Values estimated by a neural network for materials that may not exist (not simulated directly).

## ZnSe1−xTex (x = 0.3125)/InxGa1−xP (x = 0.5) heterostructure, coherently strained to (001)-oriented GaAs
ML-HSE06+SOC results
remark: this method failed a lab check
valence band step from In0.5Ga0.5P to ZnSe0.6875Te0.3125: 0.17 eV

## GaAs1−xPx (x = 0.5)/InxGa1−xP (x = 0.625) heterostructure, coherently strained to (110)-oriented GaAs
ML-HSE06+SOC results
remark: this method failed a lab check
valence band step from In0.625Ga0.375P to GaAs0.5P0.5: 0.21 eV

## AlP0.4375Sb0.5625/In0.5Ga0.5As0.0625P0.9375 on InP(001)
ML-HSE06+SOC results
remark: this method failed a lab check
valence band step from In0.5Ga0.5As0.0625P0.9375 to AlP0.4375Sb0.5625: 0.18 eV

## AlP1−xSbx (x = 0.3125)/InxAl1−xSb (x = 0.4375) heterostructure, coherently strained to (001)-oriented In0.0625Al0.9375As
ML-HSE06+SOC results
remark: this method failed a lab check
valence band step from In0.4375Al0.5625Sb to AlP0.6875Sb0.3125: -1.17 eV